Estimated by a model fitted to DFT

{"formula": "w-AlN", "case": "nearest-neighbor As_Al–Li_Al pair", "xc": "surrogate HSE06", "remark": "shallow levels aren't counted", "trap depth Ec − Et (0/2−) [eV]": 1.44}
{"formula": "4H-SiC", "sg": "P63mc", "case": "B on C's site next to Ru on C's site", "xc": "ML-estimated HSE06", "remark": "shallow levels aren't counted", "trap depth Ec − Et (0/−) [eV]": 0.61}
{"formula": "baddeleyite-type HfO2", "case": "nearest-neighbor Y_Hf–Fe_i pair", "xc": "surrogate HSE06", "remark": "shallow levels aren't counted", "trap depth Ec − Et (2−/3−) [eV]": 0.01}
{"formula": "h-BN", "sg": "P6_3/mmc", "case": "nearest-neighbor Ba_B–Re_B pair", "xc": "surrogate HSE06", "remark": "shallow levels aren't counted", "trap depth Ec − Et (0/−) [eV]": 1.54}